This document contains no calculations or measurements, only machine-learned estimates of what each named method would give. Some random noise has been added.

The E$_{b}$ for neutral defects (positive means attraction) that estimated HSE06 assigns to the gold–silver complex (Au$_\text{Si}$–Ag$_\text{Ge}$) in zinc-blende Si$_{0.5}$Ge$_{0.5}$ (modeled as an ordered alloy) is 1.0 eV.
In the estimated HSE06 description of the dopant-decorated vacancy As3V in elemental silicon (Si) with Cl at an interstitial site attached, the incremental binding energy (separate cluster and interstitial minus the combined complex, all neutral) is 3.1 eV.
With exchange and correlation described by estimated HSE06, the full dissociation energy (cost of separating the cluster into a vacancy and individual dopants, all neutral) for a vacancy decorated with one Ga and three As on adjacent substitutional sites in Si (silicon) is 6.45 eV.
The short answer is that the estimated HSE06 pair binding energy (positive = bound) for neutral pair from neutral constituents for a defect pair of interstitial Pd and interstitial Ni in diamond-cubic Ge is 1.25 eV.
Q: What is the estimated HSE06 complex binding energy (positive if bound) for neutral defects for Au on Ge's site next to interstitial N in diamond-cubic Ge (Fd-3m)? A: 0.9 eV.
The estimated HSE06 data give the total association energy (energy released when the vacancy and all dopants come together, all species neutral) for a monovacancy with two C and two B substituted in its first shell in diamond-cubic Ge as about 0.7 eV.
Our estimated HSE06 estimate of the total vacancy-dopant binding energy for the BN2V cluster in Ge (remark: all defects neutral) is 3.76 eV.
For reference, the estimated HSE06 binding energy (positive if they attract) (between neutral defects) for the (Cr$_{Si}$ + Ta$_{i}$) complex in zinc-blende SiGe (F$\bar{4}$3m, no. 216, an ordered alloy) is 2.7 eV.
We report the estimated HSE06 vacancy-dopant cluster binding energy (amount by which the neutral cluster lies below all its isolated neutral parts) for a monovacancy with one Sb and three Sn substituted in its first shell in diamond cubic Si (Fd-3m) as 3.8 eV.
With exchange and correlation described by estimated HSE06, the total vacancy-dopant binding energy for the vacancy-dopant cluster GeAsV in Si (remark: all defects neutral) is 2.07 eV.
Turning to a vacancy of Si next to Se on Ge's site in zinc-blende SiGe (F-43m, an ordered alloy), the estimated HSE06 binding energy (positive if they attract) (between neutral defects) amounts to 2.6 eV.
Density functional theory with estimated HSE06 puts the capture energy (drop in energy on adding one neutral interstitial to the neutral cluster) for the B_i defect added to a single Sb4V defect in diamond cubic Si (Fd-3m) at 3.8 eV.
Estimated HSE06 puts the stepwise interstitial binding energy for the Ga4V complex in Ge with an interstitial Ru atom attached (remark: all defects neutral) at 2.53 eV.
Applied to the (In_Ge + F_Ge) complex in α-Ge, estimated HSE06 gives the complex binding energy (neutral defects, energy cost of separating the pair) as 1.3 eV.
